ML estimates for possibly hypothetical materials

Calculations on Mg2Rh4Zn2Se [#139] with ML-r2SCAN yield a product of electrical resistivity ρ and carrier mean free path λ of 16.2 ×10⁻¹⁶ Ω m².